Estimated by a model fitted to DFT

estimated HSE run on monoclinic hafnium(IV) oxide, Ag–Si complex (Ag_Hf–Si_O) finished: binding energy of the complex (EF = Ev + Eg/2, isolated defects minus complex) = 4.31 eV
ML-estimated HSE run on 2H-WSe2 [P63/mmc], Li on W's site next to Ti on W's site finished: binding energy of the complex ((Li_W–Ti_W)^× formed from Li_W^× + Ti_W^×, isolated defects minus complex) = 0.95 eV
estimated HSE run on alpha-gallium mononitride, Cd–Hf complex (Cd_Ga–Hf_Ga) finished: binding energy of the complex (neutral defects, isolated defects minus complex) = 3.29 eV
ML-HSE run on zinc-blende Si0.5Ge0.5 [F-43m], S–Sc complex (S_Si–Sc_Si), ordered alloy finished: binding energy of the complex ((S_Si–Sc_Si)′ formed from S_Si^× + Sc_Si′, isolated defects minus complex) = 0.28 eV
ML-HSE run on sinoite (disilicon dinitride oxide), B–W complex (B_Si–W_Si) finished: binding energy of the complex ((B_Si–W_Si)^• formed from B_Si′ + W_Si^••, isolated defects minus complex) = 1.77 eV
estimated HSE run on wurtzite zinc monoxide [P63mc], Ba–Sn complex (Ba_Zn–Sn_Zn) finished: binding energy of the complex ((Ba_Zn–Sn_Zn)^• formed from Ba_Zn^× + Sn_Zn^•, isolated defects minus complex) = -0.04 eV
estimated HSE run on ordered Hf0.5Zr0.5O2 [Pc], N–O complex (N_O–O_i), ordered alloy finished: binding energy of the complex ((N_O–O_i)^••••• formed from N_O^••••• + O_i^×, isolated defects minus complex) = 2.27 eV
estimated HSE run on rhombohedral lanthanum aluminium oxide [R-3c], Nb–Y complex (Nb_Al–Y_Al) finished: binding energy of the complex (p-type limit, EF = Ev, isolated defects minus complex) = -0.14 eV
estimated HSE run on Cu2O [Pn-3m], F on O's site next to N on O's site finished: binding energy of the complex ((F_O–N_O)^× formed from F_O^• + N_O′, isolated defects minus complex) = 0.47 eV
ML-estimated HSE run on alpha-Al2O3 [R-3c], vacancy of O next to interstitial Cu finished: binding energy of the complex ((V_O–Cu_i)′ formed from V_O^× + Cu_i′, isolated defects minus complex) = 2.73 eV
ML-estimated HSE run on β-trisilicon tetranitride, Ca–vacancy complex (Ca_Si–V_Si) finished: binding energy of the complex ((Ca_Si–V_Si)^• formed from Ca_Si^• + V_Si^×, isolated defects minus complex) = 3.4 eV
surrogate HSE run on rutile (titanium(IV) oxide), F–N complex (F_O–N_O) finished: binding energy of the complex ((F_O–N_O)^•••••••• formed from F_O^• + N_O^•••••••, isolated defects minus complex) = -0.44 eV
ML-predicted HSE run on wurtzite BeO [P63mc], P on Be's site next to interstitial K finished: binding energy of the complex ((P_Be–K_i)^•••• formed from P_Be^••• + K_i^•, isolated defects minus complex) = -2.06 eV
ML-HSE run on rutile SnO2 [P42/mnm], vacancy of O next to interstitial vanadium (V, which isn't a vacancy) finished: binding energy of the complex ((V_O–vanadium_i)^•• formed from V_O^• + vanadium_i^•, isolated defects minus complex) = 0.91 eV
estimated HSE run on monoclinic zirconium(IV) oxide [P21/c], Be–vacancy complex (Be_Zr–V_Zr) finished: binding energy of the complex (EF = Ev + Eg/2, isolated defects minus complex) = -0.62 eV
ML-predicted HSE run on MgO [Fm-3m], Fe on Mg's site next to Zr on Mg's site finished: binding energy of the complex (neutral defects, isolated defects minus complex) = 0.67 eV